| formula | symmetry | functional | remark | result |
|---|---|---|---|---|
| amorphous Lu0.9Zr0.1O1.55 deposited on WS2 monolayer | - | ML-r²SCAN with hybrid band edges | a learned potential made the glass; this method failed a lab check | ΔE_c (Lu0.9Zr0.1O1.55 minus WS2) 2.8 eV |
| TiRu/InAlP2(001) interface | - | ML-r2SCAN meta-GGA | - | specific interface energy γ_i 0.7 J/m^2 |
| amorphous Pb46Al34Si15Mo5 oxide | - | ML-r²SCAN+rVV10 | a learned potential made the glass | Young's modulus E 48 GPa |
| AsF3O | P-1, triclinic | ML-r²SCAN+rVV10 | - | CBM effective mass 0.8 m_0 |
| CdHgSe4Zn2 | P-4m2, tetragonal | ML-r²SCAN+rVV10 | - | CBM effective mass 0.09 m_0 |
| Br2GeLi6O4 | P3m1, trigonal | ML-r²SCAN+U | - | shear modulus G 23 GPa |
| Hf3Te7 | P-3, trigonal | ML-r2SCAN meta-GGA | - | estimated energy band gap 0.0 eV |
| (011) Nb4PSTe3 surface | Pm, monoclinic | ML-r²SCAN+rVV10 | - | surface energy σ 0.9 J/m^2 |